Estimates for ideal, clean interfaces

Fm-3m LiI (110) covered by P-421m BaSe3 (100); ML-r2SCAN+rVV10; work of separation W_sep 0.36 J m-2